* IrV2O7 (Pa-3): ML-r2SCAN+rVV10 volumetric mass density 4.43 g cm⁻³